Machine-learning estimates, not calculations

Crystal, Functional, Remark, Work of separation [J/m²]
BaBiO₃ (111) on top of FeSi (110), surrogate r²SCAN+rVV10, -, 2.74
Ti₂AlN (0001) on top of SiC (111)A [F4̄3m], surrogate r²SCAN+rVV10, this method failed a lab check: work of separation, 5.23
Pa-3 PdAs2(110) on I-43d Y2C3(110), surrogate r²SCAN+rVV10, -, 2.38
TiGe₂ (111) on top of ScAlN₂ (110) [wurtzite (10-10)], surrogate r²SCAN+rVV10, this method failed a lab check: work of separation, 1.44
Fm-3m NbN(100) on Pnma GdScO3(001), surrogate r²SCAN+rVV10, this method failed a lab check: work of separation, 2.23
P4/mmm TiAlN2(110) [rock salt (100)] on F-43m GaSb(100), surrogate r²SCAN+rVV10, this method failed a lab check: work of separation, 1.38
YSi (001) on top of Ta₄N₅ (100), surrogate r²SCAN+rVV10, -, 2.16
ZrIr₃ (111) on top of MgCu₂ (111), surrogate r²SCAN+rVV10, -, 4.02
film of AgMg (110) on V-terminated SrVO₃ (001), surrogate r²SCAN+rVV10, "this method has passed no lab check, and failed one on pairs that react", 1.34
TbHg (100) on top of Nb₃Au (100), surrogate r²SCAN+rVV10, -, 3.41
Fm-3m Al(100) on Fm-3m LiCl(100), surrogate r²SCAN+rVV10, this method failed a lab check: work of separation, 0.25
Cu₂O (110) on top of Sr₂NBr (101̄4), surrogate r²SCAN+rVV10, -, 1.61
Ga₂AsP (001) [zincblende (100)] on top of Ge (100), surrogate r²SCAN+rVV10, -, 1.14
film of La (001) on C49-structured TiSi₂ (001), surrogate r²SCAN+rVV10, "this method has passed no lab check, and failed one on pairs that react", 2.39
Ir (111) on top of W₅Si₃ (100), surrogate r²SCAN+rVV10, -, 3.75
CoSn (0001) on top of hexagonal MoTe₂ (0001), surrogate r²SCAN+rVV10, this method failed a lab check: work of separation, 1.19
CoB (001) on top of CaCl₂ (100), surrogate r²SCAN+rVV10, this method failed a lab check: work of separation, 0.59
Fd-3m LaPt2(111) on Pbam Ca2SnO4(010), surrogate r²SCAN+rVV10, this method failed a lab check: work of separation, 2.59
P42/mnm CrO2(100) on Fm-3m YP(100), surrogate r²SCAN+rVV10, -, 1.48
Im-3m Nb(100) on P21/c MoO2(010), surrogate r²SCAN+rVV10, -, 3.14
I41md NbAs(103) on P-3m1 SiTe2(10-10), surrogate r²SCAN+rVV10, -, 0.92
Fm-3m VH2(111) on P-6m2 NbN(10-11), surrogate r²SCAN+rVV10, -, 3.25
P63/mmc MnBi(10-10) on P-62m Pd2Si(11-21), surrogate r²SCAN+rVV10, -, 1.68
Mo(110) on MoSi2(101) (molybdenum disilicide structure), surrogate r²SCAN+rVV10, "this method has passed no lab check, and failed one on pairs that react", 4.38
P6/mmm SrAg5(0001) on R-3m Ba3P2O8(0001), surrogate r²SCAN+rVV10, this method failed a lab check: work of separation, 0.65
LaRh₂ (110) on top of Cu (110), surrogate r²SCAN+rVV10, -, 3.24
P4/mmm Ba2Nb5O9(001) on Ima2 Sr2In2O5(100), surrogate r²SCAN+rVV10, this method failed a lab check: work of separation, 2.27
Y₂BiO₂ (101) on top of MoSi₂ (110), surrogate r²SCAN+rVV10, -, 1.34
bcc W (100) on top of CdF₂ (110), surrogate r²SCAN+rVV10, this method failed a lab check: work of separation, 2.36
film of Al (001) on TiN (110), surrogate r²SCAN+rVV10, "this method has passed no lab check, and failed one on pairs that react", 2.72
Pm-3m CuAu3(110) on P63/mmc WS2(0001), surrogate r²SCAN+rVV10, this method failed a lab check: work of separation, 0.87
Ti₂O₃ (0001) on top of CoGa₃ (111), surrogate r²SCAN+rVV10, -, 2.24